Surrogate-model predictions

formula & space group & case & theory & remark & result \\
\hline
silicon & - & Mn atom at an interstitial site paired with an extra, interstitial Ni atom & ML-HSE06 & shallow levels aren't counted & energy of the +1/0 transition below the conduction band bottom 0.2 eV \\
cubic Y2O3 & Ia-3 & complex of F substituting for O and Fe at an Y site & estimated HSE06 & shallow levels aren't counted & +1/0 level below the conduction band minimum 2.98 eV \\
hexagonal La2O3 & - & C_O-Mn_i complex & ML-estimated HSE06 & shallow levels aren't counted & transition level below conduction band (0/-1) 1.74 eV \\
bixbyite In2O3 & Ia-3 & interstitial Cu next to interstitial vanadium (V, which isn't a vacancy) & ML-predicted hybrid DFT (HSE06) & shallow levels aren't counted & (+4/+3) CTL below the CBM 1.02 eV \\
rutile SnO2 & P42/mnm & Al_Sn-Mg_Sn complex & ML-predicted HSE06 & shallow levels aren't counted & charge transition level (-1/-2) below the conduction band minimum 1.29 eV \\
zinc-blende SiGe & F-43m & P on Ge's site next to Pd on Ge's site, an ordered alloy & ML-predicted HSE06 & shallow levels aren't counted & E_C − ε(0/-1) 0.36 eV \\
w-AlN & - & nearest-neighbor pair of substitutional Mn on the Al sublattice and Fe in place of one Al atom & surrogate HSE06 & shallow levels aren't counted & -1/-2 transition level relative to the CBM (downward) 1.54 eV \\
4H-SiC & - & 1NN complex of O at an interstitial site with one Be atom in place of a host C atom & ML-predicted HSE06 & shallow levels aren't counted & transition level below conduction band (+2/+1) 2.61 eV \\
wurtzite GaN & P63mc & K atom occupying a Ga site paired with interstitial Li & ML-estimated HSE06 & shallow levels aren't counted & +1/0 thermodynamic level below the CBM 2.49 eV \\
monoclinic HfO2 & P21/c & Mg atom occupying a Hf site paired with a Na_Hf substitution & ML-estimated HSE06 & shallow levels aren't counted & transition level below conduction band (-1/-3) 4.05 eV \\
rhombohedral LaAlO3 & - & Be on La's site next to Se on O's site & estimated HSE06 & shallow levels aren't counted & energy of the +3/+1 transition below the conduction band bottom 4.2 eV \\
θ-Al2O3 & - & complex of Hf on the Al sublattice and an interstitial Cu atom at nearest-neighbour separation & surrogate HSE06 & shallow levels aren't counted & transition level below conduction band (-1/-2) 0.18 eV \\
diamond (C) & - & complex of the Cr interstitial and Mg on the C sublattice at nearest-neighbour separation & estimated HSE06 & shallow levels aren't counted & E_C − ε(+1/0) 3.28 eV \\
alpha-quartz SiO2 & - & 1NN complex of As on the O sublattice with the Zr_Si substitutional defect & ML-predicted HSE06 & shallow levels aren't counted & transition level below conduction band (+3/+2) 6.82 eV \\
β-Si3N4 & - & Ge substituting for Si paired with a Re_Si substitution & surrogate HSE06 & shallow levels aren't counted & E_C − ε(-2/-3) 0.7 eV \\
bulk 2H-MoS2 & - & P on Mo's site next to Si on Mo's site & ML-predicted HSE06 & shallow levels aren't counted & -2/-3 transition level relative to the CBM (downward) 0.17 eV \\